Machine-learning estimates, not calculations

PtTe2 (0001) covered by TbZn (110)
functional: surrogate r²SCAN+rVV10
work per unit area to separate the interface into two free surfaces: 1.6 J/m²

Ir (111) covered by CrB (010)
functional: surrogate r²SCAN+rVV10
work per unit area to separate the interface into two free surfaces: 5.6 J/m²

Ge (111) covered by Ta2Te3 (20-1)
functional: surrogate r²SCAN+rVV10
remark: this method failed a lab check: work of separation
work per unit area to separate the interface into two free surfaces: 0.6 J/m²

NaCl (100) covered by Ti3InN (100)
functional: surrogate r²SCAN+rVV10
remark: this method failed a lab check: work of separation
work per unit area to separate the interface into two free surfaces: 0.3 J/m²